Estimated by a model fitted to DFT

Q: What does ML-estimated HSE06 hybrid DFT give for Ga on Si's site next to La on Hf's site in HfSiO4 (space group I41/amd) (remark: shallow levels aren't counted)?
A: The (0/+) defect level above the top of the valence band is 0.19 eV.

Q: What does ML-HSE06 hybrid DFT give for Hf on Ga's site next to Zr on Ga's site in wurtzite GaN (space group P63mc) (remark: shallow levels aren't counted)?
A: The (+/2+) defect level above the top of the valence band is 3.01 eV.

Task: estimate the estimated HSE06 hybrid DFT result for the (H_i + Na_Ce) complex in ceria (CeO2) (remark: shallow levels aren't counted).
Answer: (2−/0) defect level above the top of the valence band 1.21 eV

Task: estimate the ML-predicted HSE06 hybrid DFT result for the (Ga_Mo + Ca_Mo) complex in molybdenite (MoS2) (space group P63/mmc) (remark: shallow levels aren't counted).
Answer: (3−/2−) defect level above the top of the valence band 1.13 eV

Task: estimate the ML-estimated HSE06 hybrid DFT result for Be on B's site next to Zr on B's site in BN (space group F-43m) (remark: shallow levels aren't counted).
Answer: (2−/−) defect level above the top of the valence band 5.77 eV

Q: What does surrogate HSE06 hybrid DFT give for the (Mg_Si + Ca_Si) complex in α-quartz SiO2 (remark: shallow levels aren't counted)?
A: The (2−/−) defect level above the top of the valence band is 3.86 eV.

Task: estimate the ML-HSE06 hybrid DFT result for Zn on Si's site next to a vacancy of O in Si2N2O (space group Cmc21) (remark: shallow levels aren't counted).
Answer: (0/+) defect level above the top of the valence band 0.67 eV

Task: estimate the ML-estimated HSE06 hybrid DFT result for the (Nb_Hf + La_Hf) complex in ferroelectric orthorhombic HfO2 (remark: shallow levels aren't counted).
Answer: (4−/3−) defect level above the top of the valence band 5.86 eV